Estimates, from a fitted model

# ML-estimated atomic volume [Å³/atom]; ML-estimated Debye characteristic temperature [K]; ML-estimated highest Γ-point phonon frequency [cm⁻¹]
TaCuO3F: 12.3, 361, 928
Ce₉Be₂Si₆S₂₄I₇: 26, 238, 627
AuH₃Si₅SNCl: 17.7, 248, 2115
Ba₃YTe₄Cl: 36, 174, 206
YbNbSe₄: 24, 200, 264
Y3KSb5: 30, 215, 201
Rb2BeSiO4: 14.2, 418, 1025
AuSeF7: 15.6, 139, 752